Machine-learning estimates, not calculations

Task: estimate the ML-estimated r2SCAN+rVV10 result for AgMg(110) on ZnF2(100) (rutile structure) (remark: this method has passed no lab check, and failed one on pairs that react).
Answer: work of separation 1.13 J m⁻²

Task: estimate the ML-estimated r2SCAN+rVV10 result for Os(0001) bonded to tungsten carbide-type MoC(10−10) (remark: this method has passed no lab check, and failed one on pairs that react).
Answer: work of separation 5.39 J m⁻²

Q: What does ML-estimated r2SCAN+rVV10 give for tetragonal Ba2Nb5O9(001)/rhombohedral Ni3Se2(10-11)?
A: The work of separation is 1.29 J m⁻².

Task: estimate the ML-estimated r2SCAN+rVV10 result for C2/m TaSb2(20-1) on P3121 GeO2(01-11) (remark: this method failed a lab check: work of separation).
Answer: work of separation 1.37 J m⁻²